Predictions of a model fitted to DFT

[ML-r2SCAN+rVV10 with HSE06 band edges] monolayer antimonene on Pt3Sn(111) (remark: this method failed a lab check): n-type Schottky barrier height = 0.8 eV
[ML-r2SCAN+rVV10 with HSE06 band edges] 1L InSe/Cd(0001) (remark: this method failed a lab check): n-type Schottky barrier height = 0.1 eV
[ML-r2SCAN+rVV10 with HSE06 band edges] 1L PdSe2/AuAl2(111) (remark: this method failed a lab check): n-type Schottky barrier height = 0.9 eV
[ML-r2SCAN+rVV10 with HSE06 band edges] monolayer Bi2Se3 on Al(111) (remark: this method failed a lab check): n-type Schottky barrier height = -0.9 eV
[ML-r2SCAN+rVV10 with HSE06 band edges] 1L ZrS3/Ir(111) (remark: this method failed a lab check): n-type Schottky barrier height = 0.3 eV
[ML-r2SCAN+rVV10 with HSE06 band edges] monolayer MoSe2 on VS2 (remark: this method failed a lab check): n-type Schottky barrier height = 1.5 eV
[ML-r2SCAN+rVV10 with HSE06 band edges] monolayer GaSe on Au(111) (remark: this method failed a lab check): n-type Schottky barrier height = 1.0 eV
[ML-r2SCAN+rVV10 with HSE06 band edges] 1L MoSe2/Ti(10-11) (remark: this method failed a lab check): n-type Schottky barrier height = 0.9 eV
[ML-r2SCAN+rVV10 with HSE06 band edges] 1L Sb2Te3/NiAl(110) (remark: this method failed a lab check): n-type Schottky barrier height = -0.3 eV
[ML-r2SCAN+rVV10 with HSE06 band edges] 1L HfSe2/PtTe (remark: this method failed a lab check): n-type Schottky barrier height = 0.3 eV
[ML-r2SCAN+rVV10 with HSE06 band edges] 1L GaSe/W(110) (remark: this method failed a lab check): n-type Schottky barrier height = 1.1 eV
[ML-r2SCAN+rVV10 with HSE06 band edges] 1L α-In2Se3 (octahedral In down)/Ti2CCl2 (remark: this method failed a lab check): n-type Schottky barrier height = -0.1 eV
[ML-r2SCAN+rVV10 with HSE06 band edges] 1L BiOCl/TiN(110) (remark: this method failed a lab check): n-type Schottky barrier height = -0.4 eV
[ML-r2SCAN+rVV10 with HSE06 band edges] 1L BiOI/1T-TaS2 (remark: this method failed a lab check): n-type Schottky barrier height = 0.4 eV
[ML-r2SCAN+rVV10 with HSE06 band edges] monolayer MoSe2 on Fe(110) (remark: this method failed a lab check): n-type Schottky barrier height = 0.8 eV
[ML-r2SCAN+rVV10 with HSE06 band edges] 1L MoSi2N4/TaC(100) (remark: this method failed a lab check): n-type Schottky barrier height = 0.0 eV
[ML-r2SCAN+rVV10 with HSE06 band edges] 1L PtSe2/Cd(10-10) (remark: this method failed a lab check): n-type Schottky barrier height = 0.7 eV
[ML-r2SCAN+rVV10 with HSE06 band edges] 1L GaSe/Ru(0001) (remark: this method failed a lab check): n-type Schottky barrier height = 0.9 eV
[ML-r2SCAN+rVV10 with HSE06 band edges] 1L ZrS3/As(0001) (remark: this method failed a lab check): n-type Schottky barrier height = 0.2 eV
[ML-r2SCAN+rVV10 with HSE06 band edges] 1L GeSe/Ti2CCl2 (remark: this method failed a lab check): n-type Schottky barrier height = 1.4 eV
[ML-r2SCAN+rVV10 with HSE06 band edges] 1L ZrS3/1T-TaS2 (remark: this method failed a lab check): n-type Schottky barrier height = 0.6 eV
[ML-r2SCAN+rVV10 with HSE06 band edges] monolayer ZrS3 on MoSi2(110) (remark: this method failed a lab check): n-type Schottky barrier height = 0.1 eV
[ML-r2SCAN+rVV10 with HSE06 band edges] 1L α-In2Se3 (tetrahedral In down)/Cu(100) (remark: this method failed a lab check): n-type Schottky barrier height = 0.2 eV
[ML-r2SCAN+rVV10 with HSE06 band edges] monolayer InSe on ZrSiSe (remark: this method failed a lab check): n-type Schottky barrier height = 0.8 eV
[ML-r2SCAN+rVV10 with HSE06 band edges] 1L SnS2/Sn(100) (remark: this method failed a lab check): n-type Schottky barrier height = 0.2 eV
[ML-r2SCAN+rVV10 with HSE06 band edges] monolayer GeS on V(110) (remark: this method failed a lab check): n-type Schottky barrier height = 1.2 eV
[ML-r2SCAN+rVV10 with HSE06 band edges] 1L GaS/Ir(111) (remark: this method failed a lab check): n-type Schottky barrier height = 0.9 eV
[ML-r2SCAN+rVV10 with HSE06 band edges] 1L MoTe2/Pd(110) (remark: this method failed a lab check): n-type Schottky barrier height = 0.9 eV
[ML-r2SCAN+rVV10 with HSE06 band edges] 1L MoTe2/Ni(100) (remark: this method failed a lab check): n-type Schottky barrier height = 0.7 eV
[ML-r2SCAN+rVV10 with HSE06 band edges] 1L h-BN/NiSi2(111) (remark: this method failed a lab check): n-type Schottky barrier height = 3.2 eV
[ML-r2SCAN+rVV10 with HSE06 band edges] 1L HfSe2/Ir(100) (remark: this method failed a lab check): n-type Schottky barrier height = 0.5 eV
[ML-r2SCAN+rVV10 with HSE06 band edges] 1L HfSe2/Td-WTe2 (remark: this method failed a lab check): n-type Schottky barrier height = 0.2 eV